These calculated values have been blurred a little, so none is exact.

At the approximate r2SCAN level, the binding energy (positive if they attract) (H_i(+1) + H_i(+1) → H_i–H_i(+2)) for the H interstitial next to the H interstitial in hexagonal GeO2 is about -0.41 eV.
The table lists the approximate HSE06 binding energy (positive if they attract) (Fermi level at the valence band's top) for Se on P's site next to a vacancy of P in zinc-blende InP (F-43m) as -0.53 eV.
At the approximate PBE0 level, the binding energy (positive if they attract) (N_O(+1) + N_O(+2) → N_O–N_O(+3)) for N on O's site next to N on O's site in HfZrO4 (Pc, an ordered alloy) is about 2.42 eV.
Approximate HSE06 puts the binding energy (positive if they attract) (Bi_Ge(+1) + C_Ge(0) + 2 e⁻ → Bi_Ge–C_Ge(-1)) for substitutional Bi next to substitutional C in Ge-I at 0.48 eV.
The approximate HSE06 result for the binding energy (positive if they attract) (C_N(-1) + v_B(-2) → C_N–v_B(-3)) of a C-for-N substitution next to a vacant B site in BN (F-43m, No. 216) (remark: C_N–v_B(-3) may not be converged; C_N–v_B can rearrange into a lower defect) is about -0.88 eV.
